- tetragonal RhPdZn6 (P4/mmm): ML-r2SCAN highest plasma frequency 7.39 eV
- tetragonal Ca2OClF (I-4m2): ML-r2SCAN hole density of states mass 10.5 m_e
- orthorhombic Sc6Ir5Au (Cmmm): ML-r2SCAN spin polarisation of current 15 %
- rhombohedral Sc2TeSeS (R-3m): ML-r²SCAN+rVV10 minimum lattice thermal conductivity 0.573 W/(m K)